Note: every value here is a machine-learned estimate of the named method's result; none was calculated or measured. Some random noise has been added.

With ML-predicted r2SCAN, the relaxed separation work (lower of the values for leaving the impurity on the film or on the substrate) for W (110) in contact with RhSi (001) across an interface containing aluminum at 5.7 atoms per nm² (remark: not checked against measurements) is 3.2 J/m².
For a complex of the cobalt interstitial and a tin substitutional (Coᵢ–Sn(Si)) in Si, ML-predicted HSE06 gives the binding energy (energy released on pairing) for neutral defects as 0.2 eV.
Using ML-predicted HSE06, we find that the trapping energy (energy released when the neutral cluster binds one more neutral interstitial) for the Na_i defect bound to the vacancy-centred Ga2V cluster in diamond cubic Si (Fd-3m) is 2.1 eV.
Density functional theory with ML-predicted r2SCAN puts the bulk-to-interface segregation energy for niobium at an interstitial site at the a-In0.9P0.1O1.6/Si (001) interface (remark: an idealized interface; a learned potential made the glass) at -0.2 eV.
The E$_{bind}$ (neutral defects, energy released on pairing) for a B–La defect pair (BGe–LaGe) in zincblende Si$_{0.5}$Ge$_{0.5}$ (an ordered alloy), according to ML-predicted HSE06, is 0.9 eV.
Here the interfacial work of separation for the Ga (010)-on-polar orthorhombic hafnia-structured ZrO2 (110) interface carrying 8.1 oxygen atoms per square nanometre (remark: not checked against measurements) is given by ML-predicted r2SCAN as 1.86 J/m².
In ML-predicted r2SCAN, the relaxed work of separation (impurity left on the energetically preferred surface) associated with C-terminated Ti3AlC (111) coated with Ta (110), with 2.2 atoms/nm² of oxygen at the boundary (remark: not checked against measurements) is about 4.4 J/m².
The ML-predicted r²SCAN+rVV10 prediction for the relaxed separation energy per unit area of a film of W (110) on C-terminated W2C (110) with 4.4e14 hydrogen atoms per square centimetre at the interface (remark: this method has passed no lab check, and failed one on pairs that react) is 3.81 J/m².
The predicted segregation energy (energy change on moving the dopant from inside the semiconductor to its most stable interface site) for a single gold interstitial at the PtGe2/Si (001) interface (remark: an idealized interface), using ML-predicted r2SCAN, is about -1.97 eV.
Modelling an extra hafnium atom between lattice sites placed at the LaGe-on-Si (110) interface (remark: an idealized interface) with ML-predicted r2SCAN, one finds that the interface segregation energy (referenced to the dopant inside the semiconductor, negative if the best interface site attracts it) is -2.29 eV.
We consider a pair made of Cr on the Si site and Co in an interstitial position (Cr_Si–Co_i) in zinc blende SiGe (F-43m, #216, ordered alloy phase), for which the ML-predicted HSE06 pair binding energy (positive if bound) for neutral pair from neutral constituents is 1.8 eV.
Using ML-predicted r2SCAN, we find that the dopant segregation energy (positive if the dopant prefers the semiconductor interior to every interface site) for the Mg_Si substitutional defect at an interface site in the Mg/Si (001) stack (remark: an idealized interface) is about -2.9 eV.
ML-predicted HSE06 | hydrogen substituting for Mo adjacent to the Bi_Mo substitutional defect in ML MoTe2 | binding energy (separated minus paired, all defects neutral) | 1.3 eV
